Predictions of a model fitted to DFT for possibly hypothetical materials (not calculations):

the In0.625Ga0.375P–Al0.6875Ga0.3125As0.0625P0.9375 heterointerface grown on In0.125Ga0.875P(001) was studied in ML-HSE06 with spin–orbit coupling (remark: this method failed a lab check), where its electron barrier from the first layer into the second equals -0.16 eV. Cr3Cs2N5O15S4Sn [Fd-3m, No. 227] was studied in ML-r2SCAN, where its electronic permittivity equals 3.44. Within ML-r2SCAN, amorphous Zr83B9Ta8 (remark: a learned potential made the glass; the modulus is about 15% above a fully relaxed glass's) is found to have a Young's modulus of 73 GPa. Within an ML model of the study of a defect (r2SCAN+rVV10, against HSE06's band edges), interstitial H in Ag3SbSe2S2 [C2] (remark: further charges may be stable) is found to have a defect's formation energy in mid-gap, under the growth that favours it of 1.04 eV. Within ML-r2SCAN, the (01-13) face of BaCaMg2Sn2 intermetallic [P-3m1, No. 164] is found to have a surface energy of 0.67 J/m². Within ML-r2SCAN, the (100) surface of ZrNi4B4 [P42/nmc] is found to have a work function of 4.53 eV. amorphous Mg58Si42 oxide was studied in an ML model of a learned potential, where its density equals 2.70 g/cm³. Within ML-r2SCAN, AgHfPd2ScSn2 [Pmma, No. 51] is found to have a bulk modulus of 117 GPa. Within ML-r2SCAN, the (102) face of TaMg intermetallic [P4/nmm, No. 129] is found to have a work function of 4.07 eV. Within ML-r2SCAN, B2BeN4Si [I-4, No. 82] (temperature: 300) is found to have a mean lattice thermal conductivity with one isotope of each element at 300 K by the Boltzmann equation in r2SCAN of 209 W/(m K). Within ML-HSE06, amorphous Sb67Sc27Ta6 oxynitride with 17% N (remark: a learned potential made the glass) is found to have a predicted gap with tail states of 3.16 eV. Mg9ZnTeAu7 [I4/m] was studied in ML-r2SCAN, where its predicted band gap equals 0.00 eV. sodium tungsten oxide (Na2WO4) [C2/c, No. 15] was studied in ML-r2SCAN, where its electronic permittivity by r2SCAN equals 2.89. Within ML-r2SCAN, iridium silver boride (Ir4AgB3) [Pmmm, No. 47] is found to have a plasma frequency of 5.54 eV. The (20-1) surface of Sm2Ti2C3 [C2/m] was studied in ML-r2SCAN, where its work function equals 2.71 eV. a-Te44Se30P15Ge11 was studied in ML-r2SCAN (remark: a learned potential made the glass), where its static dielectric constant equals 18.5.